Output of a DFT surrogate for materials that may not exist.

With ML-r²SCAN and r²SCAN+rVV10, we obtain for BaAg2ZrS4 (I222) a total (electronic + ionic) dielectric constant of 12.9.

With ML-r²SCAN+rVV10, we obtain for HfTeS4 (P2/m) a hole effective mass m_h* of 0.47 m₀.

With ML-r2SCAN meta-GGA, we obtain for the (11-22) Hf2WO2As surface (P3_121) a surface energy σ of 1.43 J/m².

With ML-HSE06 with spin–orbit coupling, we obtain for the InP/In0.375Al0.625As0.6875Sb0.3125 heterojunction, strained to InP (001) (remark: this method failed a lab check) a valence-band offset (first layer minus the second layer) of -0.57 eV.

Calculations on Cs2RbK3H6 (P321) with ML-r²SCAN+rVV10 yield an estimated band-gap energy of 3.03 eV.

Calculations on CaSrCuGe2Sn (Fmmm) with ML-r2SCAN meta-GGA yield an estimated band-gap energy of 0.00 eV.

Calculations on a TiB contact on ZnO(10-10) with ML-r²SCAN with HSE06 band edges (remark: this method failed a lab check) yield a φ_Bn of -0.16 eV.

Calculations on a LaIr5 contact on BP(110) with ML-r²SCAN with HSE06 band edges (remark: this method failed a lab check) yield a φ_Bn of 1.36 eV.

With ML-r2SCAN meta-GGA, we obtain for Sr2O3 (P2_1/c) (T/K = 300) an isotopically pure lattice thermal conductivity of 2.69 W m-1 K-1.

With ML-r²SCAN with HSE06 band edges, we obtain for a HfZn2 contact on 3C-SiC(001) (remark: this method failed a lab check) a φ_Bn of 0.39 eV.

With ML-r2SCAN meta-GGA, we obtain for PdZn11 (I4_1/amd) an E_f of -0.14 eV per atom.

With ML-GGA-PBEsol, we obtain for the (111) Al4Si3O12 surface (P2_12_12) an ionization potential of 6.96 eV.